Estimated by a model fitted to DFT

beta-Ga₂O₃ (space group C2/m, monoclinic), complex formed by the vanadium interstitial and Ga-site Si by estimated hybrid DFT (HSE06) (remark: shallow levels aren't counted) → triple donor level (+3/+2) above Ev 2.85 eV
2H-MoS₂, complex formed by Mo-site Zn and Mo-site Re (ZnMo–ReMo) by surrogate hybrid DFT (HSE06) (remark: shallow levels aren't counted) → double acceptor level (-1/-2) above Ev 0.96 eV
Cu₂O (space group Pn3̄m, cubic), complex formed by Cu-site Zr and Cu-site C (ZrCu–CCu) by ML-estimated hybrid DFT (HSE06) (remark: shallow levels aren't counted) → donor level (+1/0) above Ev 1.02 eV
Si, complex formed by a Si interstitial and a substitutional C dopant (Siᵢ–C_Si) by ML-predicted hybrid DFT (HSE06) (remark: shallow levels aren't counted) → acceptor ionization energy (0/-1) 1.02 eV
AlN, complex formed by Al-site Re and N-site C (ReAl–CN) by surrogate hybrid DFT (HSE06) → binding energy Eb (energy released on pairing) for C_N⁻¹ + Re_Al⁻¹ -> (C_N-Re_Al)⁻² -0.37 eV
zinc-blende SiGe (space group F-43m), Sb on Si's site next to interstitial F, an ordered alloy by ML-predicted hybrid DFT (HSE06) → binding energy Eb (energy released on pairing) for p-type limit, EF = Ev -0.32 eV
antiferrodistortive SrTiO₃, complex formed by the F interstitial and Ti-site Al (Fᵢ–Al_Ti) by estimated hybrid DFT (HSE06) → binding energy Eb (energy released on pairing) for Al_Ti⁻¹ + Fᵢ⁻¹ -> (Al_Ti-Fᵢ)⁻² 0.05 eV
4H-SiC (space group P6₃mc, hexagonal), Cuᵢ diffusion, charge state 0 by ML-hybrid DFT (HSE06) → migration barrier 1.3 eV
rutile SnO2 (space group P42/mnm), Si on Sn's site next to interstitial Na by ML-predicted hybrid DFT (HSE06) → binding energy Eb (energy released on pairing) for neutral defects 0.35 eV
monoclinic HfO2 (space group P21/c), Re on Hf's site next to a vacancy of Hf by ML-hybrid DFT (HSE06) → binding energy Eb (energy released on pairing) for Fermi level at the host's own trapped hole's level -0.78 eV
cubic diamond (C), complex formed by a substitutional Lu dopant and a substitutional Ag dopant (LuC–AgC) by estimated hybrid DFT (HSE06) → binding energy Eb (energy released on pairing) for Ag_C⁻¹ + Lu_C⁻¹ -> (Ag_C-Lu_C)⁻² 4.64 eV
alpha-Al2O3 (space group R-3c), Ba on Al's site next to interstitial Cu by surrogate hybrid DFT (HSE06) (remark: shallow levels aren't counted) → transition level (+4/+3) above Ev 0.3 eV
anatase TiO2 (space group I41/amd), Cu on Ti's site next to interstitial vanadium (V, which isn't a vacancy) by ML-estimated hybrid DFT (HSE06) (remark: shallow levels aren't counted) → double acceptor level (-1/-2) above Ev 3.53 eV
HfSiO4 (space group I41/amd), S migration by the interstitial mechanism, zircon-type, charge 0 by ML-estimated hybrid DFT (HSE06) → migration barrier 0.45 eV
low quartz (SiO₂), complex formed by the Na interstitial and Si-site Fe (Naᵢ–Fe_Si) by estimated hybrid DFT (HSE06) → binding energy Eb (energy released on pairing) for neutral defects 6.43 eV
2H-WSe₂, complex formed by Se-site S and W-site Re (SSe–ReW) by estimated hybrid DFT (HSE06) → binding energy Eb (energy released on pairing) for Re_W⁰ + S_Se⁰ -> (Re_W-S_Se)⁰ -0.04 eV
Si2N2O (space group Cmc21), Ti migration by the interstitial mechanism, orthorhombic, charge +3 by ML-DFT (r2SCAN) → migration barrier 1 eV
Ge, complex formed by the Mn interstitial and the H interstitial (Mnᵢ–Hᵢ) by estimated hybrid DFT (HSE06) (remark: shallow levels aren't counted) → donor level (+1/0) above Ev 0.28 eV
β-Si₃N₄, complex formed by the Be interstitial and Si-site Mg (Beᵢ–Mg_Si) by estimated hybrid DFT (HSE06) → binding energy Eb (energy released on pairing) for Mg_Si⁻² + Beᵢ⁰ -> (Mg_Si-Beᵢ)⁻² 0.48 eV
hexagonal GeO₂, complex formed by the H interstitial and the Be interstitial (Hᵢ–Beᵢ) by ML-hybrid DFT (HSE06) (remark: shallow levels aren't counted) → transition level (+3/+1) above Ev 2.7 eV
InP, complex formed by In-site W and In-site Nb (WIn–NbIn) by surrogate hybrid DFT (HSE06) → binding energy Eb (energy released on pairing) for EF = Ev + Eg/2 -0.05 eV
rock salt TiC (space group Fm3̄m, cubic), Te–vacancy pair moving on the Ti sublattice by ML-predicted DFT (r2SCAN) → migration barrier 5 eV
GaSb, complex formed by Ga-site Si and Ga-site Sc (SiGa–ScGa) by ML-predicted hybrid DFT (HSE06) → binding energy Eb (energy released on pairing) for neutral defects 0.04 eV
MgO, complex formed by O-site F and O-site C (FO–CO) by estimated hybrid DFT (HSE06) → binding energy Eb (energy released on pairing) for C_O⁻² + F_O⁺¹ -> (C_O-F_O)⁻¹ 1.31 eV